These calculated values have been blurred a little, so none is exact.

As for Pt migration by the vacancy mechanism in Ti (P63/mmc, hcp, on Ti's site, paired with a vacancy of Ti), the peak energy of the highest guest-atom jump with approximate r2SCAN comes out at about 0.6 eV.
With approximate r2SCAN, the peak energy of the highest guest-atom jump for diffusion of sulfur-site nitrogen via sulfur vacancies in MoS2 (P63/mmc, #194, bulk 2H, 1- charge state, unpaired electrons: 2) is about 2.83 eV.
The peak energy of the highest guest-atom jump that approximate r2SCAN assigns to diffusion of gallium-site scandium via gallium vacancies in GaSb (F-43m, #216, zinc-blende, 3- charge state) is about 0.93 eV.
For the peak energy of the highest guest-atom jump for diffusion of iridium-site palladium via iridium vacancies in Ir (Fm-3m, #225, fcc), the approximate r2SCAN value is about 2.19 eV.
The peak energy of the highest guest-atom jump for diffusion of indium-site aluminum via indium vacancies in InP (F-43m, #216, zinc-blende, 3- charge state), according to approximate HSE06, is about 1.75 eV.
Approximate r2SCAN | N migration by the vacancy mechanism in TiO2 (P42/mnm, rutile, on O's site, paired with a vacancy of O, charge +1) (remark: The test that the top is a first-order saddle didn't settle) | peak energy of the highest guest-atom jump | 1.52 eV
If you need the peak energy of the highest guest-atom jump for diffusion of scandium-site germanium via scandium vacancies in Sc2O3 (Ia-3, #206, bixbyite, 2- charge state), approximate HSE06 gives 2.14 eV.
Turning to diffusion of arsenic-site antimony via arsenic vacancies in GaInAs2 (P-4m2, #115, ordered zinc-blende, 1+ charge state), the approximate HSE06 peak energy of the highest guest-atom jump amounts to about 2.36 eV.
We report the approximate r2SCAN peak energy of the highest guest-atom jump for diffusion of oxygen-site sulfur via oxygen vacancies in HfO2 (Pca21, #29, polar orthorhombic, 2+ charge state) as 0.11 eV.
Modelling diffusion of phosphorus-site selenium via phosphorus vacancies in GaP (F-43m, #216, zinc-blende, 2- charge state) with approximate r2SCAN, one finds that the peak energy of the highest guest-atom jump is about 3.24 eV.
In this work, the peak energy of the highest guest-atom jump for diffusion of yttrium-site calcium via yttrium vacancies in YOF (R-3m, #166, rhombohedral, 4- charge state) (remark: The guest and the vacancy have formal charges of one sign, so they may repel, and be kept together only by the definition) at the approximate HSE06 level is about 2.32 eV.
In this work, the peak energy of the highest guest-atom jump for Mn migration by the vacancy mechanism in Cu (Fm-3m, fcc, on Cu's site, paired with a vacancy of Cu) at the approximate r2SCAN level is 1.2 eV.
In the case of diffusion of titanium-site cobalt via titanium vacancies in TiSi2 (Fddd, #70, C54) (remark: The search reached its limit of time before it had tried every likely hop, so a lower path is likelier than usual), the peak energy of the highest guest-atom jump from approximate r2SCAN is about 3.36 eV.
The peak energy of the highest guest-atom jump for diffusion of copper-site zirconium via copper vacancies in Cu (Fm-3m, #225, fcc), according to approximate r2SCAN, is 0.0 eV.
